Formula	Space group	Case	Functional	Remark	Result
RbK2NaH4	Cmcm	-	ML-HSE06	-	estimated band-gap energy 4.4 eV
ordered Hf1.5Ti0.5ON2	Ibca	V(N)⁰, nitrogen chemical potential at its upper limit	ML-r2SCAN	-	defect formation energy 3.4 eV
CaLa7Bi7TeO32	P2	-	ML-r2SCAN	-	electronic dielectric constant 4.8
amorphous B84Mg12La4 oxide	-	-	ML-r2SCAN with HSE06's shift	a learned potential made the glass; this method failed a lab check	estimated Tauc gap 7.2 eV